# Approximate values from a learned model for real and hypothetical materials

When LaH₃Si₃O₆ [R3m, rhombohedral] is calculated with ML-r²SCAN+U, the predicted slope of the minimum direct gap vs. ln(V/V_0) is -3.15 eV.
When Sc₄PdNi₃ [P4/mmm, tetragonal] is calculated with ML-DFT-r2SCAN, the Im ε_inter at ħω = 3 eV is 10.0.
We ran ML-DFT-r2SCAN on Y2SnSe [Pmmn] and found that its Im ε_inter at ħω = 1.5 eV is 13.5.
We ran ML-DFT-r2SCAN on Hf2ZrCuV2Al3 [Amm2] and found that its intensity reflection coefficient at 650 nm is 55.9 %.
When IrInO₄ [P2₁/c, monoclinic] is calculated with ML-DFT-r2SCAN, the volume is 11.6 Å³/atom.
When InSe(0001) (P6₃/mmc) covered by cubic HfRu(100) is calculated with ML-r²SCAN+rVV10 with HSE06 band edges (remark: this method failed a lab check), the Schottky barrier height for holes is 0.53 eV.
When SnBaSi₃O₉ [Cc, monoclinic] is calculated with ML-r²SCAN+U, the predicted minimum direct band gap is 4.80 eV.
When CoNi₂Ta₂ [I4/mmm, tetragonal] is calculated with ML-DFT-r2SCAN, the absolute spin polarisation at the Fermi level is 0.2 %.